Ti4NiInN2 in P-6m2
functional: ML-DFT (r2SCAN)
plasma frequency: 2.90 eV

Mo2C on top of SiGe (100)
functional: ML-r2SCAN with HSE06 band edges
remark: this method failed a lab check
electron barrier: 0.66 eV

C17H15IO in P-1
functional: ML-hybrid DFT (HSE06)
estimated band gap: 3.66 eV

Ca4ScBi7S16 in C2/m
functional: ML-r2SCAN+rVV10
remark: without LO-TO splitting
top optical phonon: 316 cm⁻¹

Zr3GaTa in Pm-3m, Ga and Zr on each other's sites, charge: 0
functional: ML-DFT (r2SCAN)
energy to exchange two nearby atoms: 0.93 eV

amorphous Ce0.9Si0.1O1.55 on GaN
functional: ML-r2SCAN with hybrid band edges
remark: a learned potential made the glass; this method failed a lab check
electron barrier: 0.96 eV

amorphous Fe57Zr31Zn12 oxide
functional: ML-r2SCAN+rVV10
remark: a learned potential made the glass
density: 5.38 g/cm³

AgNb3O8 in P21/c, interstitial H (H_i)
functional: ML-DD-RSH-CAM
remark: further charges may be stable
transition level above valence band (+1/0): 3.10 eV

amorphous Ta80Mg20 oxide
functional: ML-DFT (r2SCAN)
remark: a learned potential made the glass
static dielectric constant: 17.4

Ta2Se/monolayer WS2 contact
functional: ML-r2SCAN+rVV10
unrelaxed work of separation: 0.34 J/m²

Cu3VTe2S2 in Cmm2
functional: ML-HSEsol
remark: without LO-TO splitting
top optical phonon: 444 cm⁻¹

amorphous Si0.79Hf0.21O1.106N0.596
functional: ML-r2SCAN+rVV10
remark: a learned potential made the glass
density: 4.08 g/cm³

ScSH in P-6m2
functional: ML-r2SCAN+D4
bulk modulus: 108 GPa

Cr7Pd6 in R-3m, neutral Pd vacancy defect (v_Pd), Pd-rich regime
functional: ML-DFT (r2SCAN)
defect formation energy: 1.69 eV

Zr3Tc3SiP2 in P-62m
functional: ML-DFT (r2SCAN)
energy of formation: -1.09 eV per atom

Pu2Fe2SiSb3 in P-3m1
functional: ML-DFT (r2SCAN)
resistivity at 300 K: 96 μΩ cm

In0.875Al0.125As0.625P0.375/In0.0625Al0.8125Ga0.125As heterostructure grown on InAs(001)
functional: ML-HSE06+SOC
remark: this method failed a lab check
electron barrier from the first layer into the second: 0.54 eV

amorphous Hf51Nb39Y10 oxide
functional: ML-r2SCAN with HSE06's shift
remark: a learned potential made the glass; this method failed a lab check
estimated Tauc gap: 4.37 eV

ScCu2Ga on AlGaN2(0001)
functional: ML-r2SCAN with HSE06 band edges
remark: this method failed a lab check
electron barrier: 1.70 eV

Mn3Al2Ge3O12 in Ia-3d
functional: ML-r2SCAN+U
estimated band gap: 3.06 eV

LiNb3O8 in P21/m, (001) facet
functional: ML-r2SCAN+U+rVV10
ionization potential: 8.69 eV

TlBaF5 in P212121
functional: ML-hybrid DFT (HSE06)
estimated band gap: 4.71 eV

amorphous Si0.83Al0.17O0.998N0.612
functional: ML-hybrid DFT (HSE06)
remark: a learned potential made the glass
estimated gap with tail states: 4.70 eV

MgSiN2 in Pna21, Au on Mg's site
functional: ML-r2SCAN with HSE06 band edges
remark: further charges may be stable
transition level above valence band (0/-1): 2.17 eV

ZnS in F-43m, S self-interstitial (S_i), optimal growth conditions for forming the defect
functional: ML-r2SCAN with HSE06 band edges
remark: further charges may be stable
formation energy with Fermi level in mid gap: 2.54 eV

rhombohedral KHoS2 (0001) on top of cubic Si (100), coincidence cell 3
functional: ML-r2SCAN+rVV10
remark: this method failed a lab check
work of separation: 0.39 J/m²

amorphous Fe54La46 oxide
functional: ML-r2SCAN+rVV10
remark: a learned potential made the glass
Young's modulus: 84 GPa

cubic Mo (100) on top of orthorhombic ZnSb (010)
functional: ML-r2SCAN+rVV10
remark: this method failed a lab check
work of separation: 2.96 J/m²

amorphous 86.2SiO2–6.4Al2O3–7.4TiO2 (mol%)
functional: an ML model of a learned potential
density: 2.23 g/cm³

amorphous Sn50In41Ga9 oxide
functional: ML-DFT (r2SCAN)
remark: a learned potential made the glass
static dielectric constant: 15.1

amorphous Ge56Te21Se23
functional: ML-r2SCAN+rVV10
remark: a learned potential made the glass
formation energy: 0.01 eV/atom

ZnCN2 in R3m, (11-20) surface
functional: ML-r2SCAN+rVV10
ionization potential: 5.72 eV